At the ML-r2SCAN+rVV10 level, 2L-PdBiO (remark: this method failed a lab check) shows a W_sep of 0.531 J/m².
At the ML-r2SCAN+rVV10 level, 2L-Mg2FeO3Br (remark: this method failed a lab check) shows a W_sep of 0.297 J/m².
At the ML-r2SCAN+rVV10 level, bilayer ThNbS4 (remark: this method failed a lab check) shows a W_sep of 0.293 J/m².
According to ML-r2SCAN+rVV10, bilayer TaNbTe4 (remark: this method failed a lab check) has a W_sep of 0.377 J/m².